the interface of β-AlGaO₃ with β-Al₁.₅Ga₀.₅O₃, pseudomorphic on β-Al₁.₂₅In₀.₂₅Ga₀.₅O₃(010) was studied in an ML model of a dielectric-dependent hybrid with spin–orbit coupling (remark: this method failed a lab check), where its band offset VBM(first layer) − VBM(second layer) equals 0.14 eV.

Within an ML model of a dielectric-dependent hybrid with spin–orbit coupling, the interface of β-Al₁.₂₅In₀.₂₅Ga₀.₅O₃ with β-Al₁.₅In₀.₂₅Ga₀.₂₅O₃, pseudomorphic on β-AlIn₀.₂₅Ga₀.₇₅O₃(001) (remark: this method failed a lab check) is found to have a band offset VBM(first layer) − VBM(second layer) of 0.08 eV.

Within an ML model of a dielectric-dependent hybrid with spin–orbit coupling, the interface of β-In₀.₅Ga₁.₅O₃ with β-Al₀.₇₅Ga₁.₂₅O₃, pseudomorphic on β-Al₀.₅Ga₁.₅O₃(010) (remark: this method failed a lab check) is found to have a band offset VBM(first layer) − VBM(second layer) of 0.06 eV.

the interface of Ba₀.₅Pb₀.₅HfO₃ with Sr₀.₅Pb₀.₅Hf₀.₇₅Sn₀.₂₅O₃, pseudomorphic on BaSnO₃(001) was studied in an ML model of a dielectric-dependent hybrid with spin–orbit coupling (remark: this method failed a lab check), where its band offset VBM(first layer) − VBM(second layer) equals -0.11 eV.

the interface of Ba₀.₅Ca₀.₅SnO₃ with SrZrO₃, pseudomorphic on SrZr₀.₅Hf₀.₅O₃(001) was studied in an ML model of a dielectric-dependent hybrid with spin–orbit coupling (remark: this method failed a lab check), where its band offset VBM(first layer) − VBM(second layer) equals -0.13 eV.

the interface of PbTiO₃ with PbHf₀.₅Ge₀.₅O₃, pseudomorphic on LSAT(001) was studied in an ML model of a dielectric-dependent hybrid with spin–orbit coupling (remark: this method failed a lab check), where its band offset VBM(first layer) − VBM(second layer) equals 0.37 eV.

Within an ML model of a dielectric-dependent hybrid with spin–orbit coupling, the interface of β-Al₁.₅In₀.₅O₃ with β-Al₀.₇₅In₀.₅Ga₀.₇₅O₃, pseudomorphic on β-AlIn₀.₂₅Ga₀.₇₅O₃(001) (remark: this method failed a lab check) is found to have a band offset VBM(first layer) − VBM(second layer) of -0.38 eV.

BiScO3/KNbO3 on AgNbO3(001) was studied in an ML model of a dielectric-dependent hybrid with spin–orbit coupling (remark: this method failed a lab check), where its band offset VBM(first layer) − VBM(second layer) equals 0.83 eV.

the interface of PbSnO₃ with Sr₀.₅Pb₀.₅ZrO₃, pseudomorphic on LaScO₃(001) was studied in an ML model of a dielectric-dependent hybrid with spin–orbit coupling (remark: this method failed a lab check), where its band offset VBM(first layer) − VBM(second layer) equals -0.37 eV.

BiAl0.75Lu0.25O3/K0.5Ag0.5TaO3 on KTaO3(001) was studied in an ML model of a dielectric-dependent hybrid with spin–orbit coupling (remark: this method failed a lab check), where its band offset VBM(first layer) − VBM(second layer) equals 0.28 eV.

Within an ML model of a dielectric-dependent hybrid with spin–orbit coupling, the interface of NaTaO₃ with KTa₀.₅Nb₀.₅O₃, pseudomorphic on PbHfO₃(001) (remark: this method failed a lab check) is found to have a band offset VBM(first layer) − VBM(second layer) of -0.07 eV.

Within an ML model of a dielectric-dependent hybrid with spin–orbit coupling, the interface of β-Al₀.₇₅In₀.₅Ga₀.₇₅O₃ with β-Al₀.₂₅In₀.₂₅Ga₁.₅O₃, pseudomorphic on β-Al₀.₅In₀.₅GaO₃(2̄01) (remark: this method failed a lab check) is found to have a band offset VBM(first layer) − VBM(second layer) of 0.10 eV.

the interface of β-AlGaO₃ with β-Al₀.₂₅In₀.₂₅Ga₁.₅O₃, pseudomorphic on β-Al₀.₂₅Ga₁.₇₅O₃(2̄01) was studied in an ML model of a dielectric-dependent hybrid with spin–orbit coupling (remark: this method failed a lab check), where its band offset VBM(first layer) − VBM(second layer) equals -0.32 eV.

Within an ML model of a dielectric-dependent hybrid with spin–orbit coupling, the interface of SrHfO₃ with AgNbO₃, pseudomorphic on BaHf₀.₇₅Ti₀.₂₅O₃(001) (remark: this method failed a lab check) is found to have a band offset VBM(first layer) − VBM(second layer) of -1.23 eV.

Within an ML model of a dielectric-dependent hybrid with spin–orbit coupling, KTaO3/NaSbO3 on K0.5Na0.5Ta0.75Nb0.25O3(001) (remark: this method failed a lab check) is found to have a band offset VBM(first layer) − VBM(second layer) of 0.41 eV.

Within an ML model of a dielectric-dependent hybrid with spin–orbit coupling, the interface of β-Al₁.₂₅Ga₀.₇₅O₃ with β-In₀.₂₅Ga₁.₇₅O₃, pseudomorphic on β-Ga₂O₃(001) (remark: this method failed a lab check) is found to have a band offset VBM(first layer) − VBM(second layer) of -0.19 eV.

the interface of NaNbO₃ with LaScO₃, pseudomorphic on LaScO₃(001) was studied in an ML model of a dielectric-dependent hybrid with spin–orbit coupling (remark: this method failed a lab check), where its band offset VBM(first layer) − VBM(second layer) equals 0.28 eV.

the interface of K₀.₅Na₀.₅NbO₃ with AgNbO₃, pseudomorphic on SrTiO₃(001) was studied in an ML model of a dielectric-dependent hybrid with spin–orbit coupling (remark: this method failed a lab check), where its band offset VBM(first layer) − VBM(second layer) equals -0.88 eV.

the interface of PbTi₀.₂₅Ge₀.₇₅O₃ with SrTiO₃, pseudomorphic on LSAT(001) was studied in an ML model of a dielectric-dependent hybrid with spin–orbit coupling (remark: this method failed a lab check), where its band offset VBM(first layer) − VBM(second layer) equals 0.73 eV.

CaZrO3/NaTa0.5Sb0.5O3 on SrTiO3(001) was studied in an ML model of a dielectric-dependent hybrid with spin–orbit coupling (remark: this method failed a lab check), where its band offset VBM(first layer) − VBM(second layer) equals 0.28 eV.

Within an ML model of a dielectric-dependent hybrid with spin–orbit coupling, the interface of NaSbO₃ with SrGeO₃, pseudomorphic on LaAlO₃(001) (remark: this method failed a lab check) is found to have a band offset VBM(first layer) − VBM(second layer) of -1.02 eV.

the interface of β-Ga₂O₃ with β-AlGaO₃, pseudomorphic on β-Al₀.₅In₀.₂₅Ga₁.₂₅O₃(001) was studied in an ML model of a dielectric-dependent hybrid with spin–orbit coupling (remark: this method failed a lab check), where its band offset VBM(first layer) − VBM(second layer) equals 0.10 eV.

Within an ML model of a dielectric-dependent hybrid with spin–orbit coupling, the interface of PbZr₀.₂₅Ti₀.₇₅O₃ with PbSnO₃, pseudomorphic on NaTa₀.₂₅Nb₀.₇₅O₃(001) (remark: this method failed a lab check) is found to have a band offset VBM(first layer) − VBM(second layer) of 0.55 eV.

Within an ML model of a dielectric-dependent hybrid with spin–orbit coupling, the interface of BiLuO₃ with SrSnO₃, pseudomorphic on BiScO₃(001) (remark: this method failed a lab check) is found to have a band offset VBM(first layer) − VBM(second layer) of 1.72 eV.